Estimates, from a fitted model

Columns: ML-estimated volume per atom [Å³]; ML-estimated heat of formation [eV/at.]
Ca₂Cu₃Cl₂S₄: 20.0 -1.3
YbTe₆As₂N₄F₃₃: 15.96 -2.0
P2₁/c H₈C₄SeNO₂F: 9.72 -0.43
KFeP₃O₉: 13.42 -2.4
Na₅LiS₉O₃₀: 13.35 -1.7
CeBrO: 21.3 -3.3
ordered K₀.₅Na₀.₅F: 15.63 -3.0
CoOsO₃: 10.19 -1.2
Gd₂AsBr₃: 30.3 -1.9
AsF₀.₀₆Fe₀.₂₅O₀.₉₄Ru₀.₇₅Sm: 16.82 -2.0
Rb2Sr2Hg3Ge3Se12: 28.9 -0.9
GdSc₃B₄O₁₂: 10.74 -3.4
AsBClF3: 17.36 -2.0
RbCuS: 27.3 -0.9
SrTi(TaO4)2: 13.02 -3.2
Nd₃Zn₁₃Rh₄: 16.83 -0.49
Na₅Cu₀.₀₅Ag₀.₉₅Ge₂S₇: 22.8 -1.0
PbMo₀.₈₈W₀.₁₂O₄: 15.00 -1.8
BH₆Cl₅O₂: 15.36 -1.1
ZnAl2F6: 11.59 -3.5
ZrTeF: 21.3 -2.2
Nb4NiSb2H8S4: 13.73 -0.52
HfPtGa: 17.05 -1.0
Dy₂.₇₆Ba₀.₂₄Ni₇B₂: 13.58 -0.51